Machine-learning estimates, not calculations

estimated r2SCAN+rVV10 gives monoclinic TaAs2(20-1) on a tetragonal SrMoO4(101) substrate (remark: this method failed a lab check: work of separation) a work of separation (WoS) of 0.5 J/m^2. estimated r2SCAN+rVV10 gives R3m NiS(11-20) on I4/mmm XeF2(101) (remark: this method failed a lab check: work of separation) a work of separation (WoS) of 0.3 J/m^2. estimated r2SCAN+rVV10 gives hexagonal MgB2(10-11) on an orthorhombic PtGe2(010) substrate a work of separation (WoS) of 1.9 J/m^2. estimated r2SCAN+rVV10 gives Pm-3m CuAu3(100) on F-43m AlP(110) (remark: this method failed a lab check: work of separation) a work of separation (WoS) of 1.8 J/m^2. estimated r2SCAN+rVV10 gives orthorhombic YSi(111) on a trigonal HfTe2(0001) substrate a work of separation (WoS) of 0.8 J/m^2. estimated r2SCAN+rVV10 predicts that orthorhombic perovskite-type CaTiO3(001) covered by Pb(111) (remark: this method failed a lab check: a work of adhesion's change between two substrates) has an interfacial cleavage energy of 0.4 J/m^2. estimated r2SCAN+rVV10 gives tetragonal TiAl(101) on a tetragonal MoB(001) substrate a work of separation (WoS) of 4.3 J/m^2. estimated r2SCAN+rVV10 predicts that F-43m HfPdSn(100) on Cmc21 Mg2PN3(100) has a work of separation (WoS) of 1.1 J/m^2. estimated r2SCAN+rVV10 gives hexagonal Ti(0001) on an orthorhombic Cu2SnTe3(121) substrate a work of separation (WoS) of 2.7 J/m^2. estimated r2SCAN+rVV10 gives cubic Li(110) on a monoclinic MoTe2(001) substrate a work of separation (WoS) of 1.3 J/m^2. estimated r2SCAN+rVV10 predicts that hexagonal WC(11-20) on a tetragonal NbRu(101) substrate has a work of separation (WoS) of 5 J/m^2. estimated r2SCAN+rVV10 predicts that cubic LuS(100) on a hexagonal PdTe(0001) substrate has a work of separation (WoS) of 2.1 J/m^2.